Estimates, from a fitted model

For each compound: ML-estimated enthalpy of formation [eV per atom]; ML-estimated Debye temperature [kelvin]; ML-estimated incompressibility [GPa]; ML-estimated volume per atom [Å³ per atom]
SrH12O6F2 = -1.5, 375, 29.1, 8.99
Mn2.5Sn0.94Ge0.06 [I4/mmm, tetragonal] = -0.07, 290, 66, 15.93
ZnCoPd5 = -0.21, 308, 175, 14.23
Sn2Ge2Bi2Sb4Te13 = -0.22, 167, 35.7, 31.2
Ag2SnSe4Os [I-42m, tetragonal] = -0.23, 167, 53, 25.0
La2Mo5O18 = -2.4, 305, 52, 15.15
Al2C2 = -0.17, 849, 181, 10.82
Ca2TiO4 = -3.4, 612, 139, 12.30